Estimated by a model fitted to DFT

formula & functional & remark & W$_{sep}$ [J m⁻²] \\
\hline
vanadium phosphide (10$\bar{1}$0) covered by yttrium dihydride (111) & ML-estimated r²SCAN+rVV10 & - & 1.8 \\
Fe(110) on Mo-ended MoB2(0001) (rhombohedral MoB2 structure) & ML-estimated r²SCAN+rVV10 & this method has passed no lab check, and failed one on pairs that react & 5.1 \\
La(001) on Ga2O3(100) (β-gallia structure) & ML-estimated r²SCAN+rVV10 & this method failed a lab check: a work of adhesion's change between two substrates & 1.6 \\
LaGa$_{2}$(0001) covered by tungsten carbide (10$\bar{1}$0) & ML-estimated r²SCAN+rVV10 & - & 3.5 \\